Please note that all values here are machine-learned estimates of the indicated method's results, not actual calculations or measurements. Some random noise has been added.

The interfacial work of separation for the Cu(111)/Sc-ended aluminium diboride-type ScB2(0001) interface with N at 0.79 monolayer coverage (remark: not checked against measurements), according to ML-predicted r2SCAN, is about 1.54 J/m².
If you need the relaxed work of separation for an overlayer of K(110) on rock salt-type TiC(110) with O at an areal density of 12.6 nm^-2 at the buried interface (remark: not checked against measurements), ML-predicted r2SCAN gives 1.5 J/m2.
What does ML-predicted r2SCAN+rVV10 give for the relaxed work of adhesion of the Pt3Sn(111)/rutile-type MgF2(101) boundary decorated with H at a coverage of 0.19 ML (remark: this method failed a lab check: a work of adhesion's change between two substrates)? about 0.5 J/m2.
For the interfacial work of separation (both surfaces relaxed, impurity retained by the one that binds it more strongly) for Pd(001) bonded to baddeleyite-type ZrO2(-111) with 3.4e14 P atoms per square centimetre in between (remark: this method failed a lab check: a work of adhesion's change between two substrates), the ML-predicted r2SCAN+rVV10 value is about 0.9 J/m².
With the ML-predicted r2SCAN functional, the relaxed interfacial work of separation for the Rh(111)/LiF(110) (rock salt structure) junction incorporating F at a dose of 9.0e14 cm^-2 (remark: not checked against measurements) works out to 0.7 J/m2.
Applied to delafossite-type PdCoO2(01-12) covered first with S impurities at 9.7e14 cm⁻² and then with Pd(111) (remark: not checked against measurements), ML-predicted r2SCAN gives the film-substrate work of separation (including relaxation, with the impurity remaining on the surface where it is more stable) as 0.80 J/m².
The ML-predicted r2SCAN+rVV10 result for the relaxed film-substrate work of separation of the Cu(111)/Pd2Si(0001) (Fe2P structure) junction incorporating 4.2e14 O atoms per square centimetre (remark: this method has passed no lab check, and failed one on pairs that react) is 2.37 J/m².
In the ML-predicted r2SCAN+rVV10 description of Ni(111) on baddeleyite-type HfO2(001) with 12.6 atoms of S per square nanometre where the two meet (remark: this method failed a lab check: a work of adhesion's change between two substrates), the relaxed work of separation is 0.5 J/m².
The ML-predicted r2SCAN+rVV10 prediction for the relaxed separation work of Cr(110) on Fe2P-type Pd2Si(11-21) with an amount of S equivalent to 0.44 ML trapped beneath the film (remark: this method has passed no lab check, and failed one on pairs that react) is 1.0 J/m².
Applied to the Ru(0001)/HfO2(001) (baddeleyite structure) interface with N at a dose of 5.1e14 cm^-2 (remark: this method failed a lab check: a work of adhesion's change between two substrates), ML-predicted r2SCAN+rVV10 gives the relaxed work of separation (impurity left on the energetically preferred surface) as 1.6 J/m².
For Bi(0001) bonded to FeB-type TiSi(210) with an amount of O equivalent to 0.88 ML in between (remark: not checked against measurements), the ML-predicted r2SCAN relaxed interfacial work of separation is about 0.4 J/m2.
What does ML-predicted r2SCAN+rVV10 give for the separation energy per unit area (after relaxation, impurity kept on the side that minimizes the energy) of CuPd(110) on bixbyite-type In2O3(110) with 5.5e14 N atoms per square centimetre where the two meet (remark: this method failed a lab check: a work of adhesion's change between two substrates)? about 0.50 J/m².
For the relaxed adhesion energy (work per area to split the interface, minimized over which surface keeps the impurity) of the Bi(0001)/Sc-ended aluminium diboride-type ScB2(0001) stack with 9.0 atoms of S per square nanometre between the layers (remark: this method has passed no lab check, and failed one on pairs that react), ML-predicted r2SCAN+rVV10 yields 0.48 J/m².
